Machine-learning estimates, not calculations

crystal	system	method	result
α-Al2O3	nearest-neighbor pair of substitutional Nb on the Al sublattice and Mg in place of one Al atom	surrogate HSE06	charge-neutral pair binding energy 4.94 eV
A-type La2O3	N_i-Na_i pair	ML-HSE06	binding energy of the 0 complex 0.41 eV
rutile SnO2	nearest-neighbour pair of one Be atom in an interstitial position and B occupying one Sn site	surrogate HSE06	pair binding energy for a Fermi level at the conduction band's bottom 2.13 eV
4H-SiC	one N atom in place of a host Si atom immediately neighbouring Au on the C sublattice	ML-HSE06	binding energy with pair and constituents neutral 3.29 eV